Sc4Sn4Pd9Au3 (C222) by ML-r²SCAN → reflectance at 450 nm 46.6 %
Ni₅Ca₂Si₄ (C2/m, monoclinic) by ML-r²SCAN → reflectance at 450 nm 43.0 %
SrZn10Cu14Si3Pd2 (I41md) by ML-r²SCAN → reflectance at 450 nm 56.0 %
Rh₄MnCa₂Sb₃ (I4/mmm, tetragonal) by ML-r²SCAN → reflectance at 450 nm 45.9 %
Zn₁₁AgHf (C2/m, monoclinic) by ML-r²SCAN → reflectance at 450 nm 61.6 %
YHf₂Se (R-3m, rhombohedral) by ML-r²SCAN → reflectance at 450 nm 45.2 %
Sc₄SiGeIr₃RuRh (P4/nmm, tetragonal) by ML-r²SCAN → reflectance at 450 nm 44.6 %
GaIr₄Y₅ (P4/mmm, tetragonal) by ML-r²SCAN → reflectance at 450 nm 38.6 %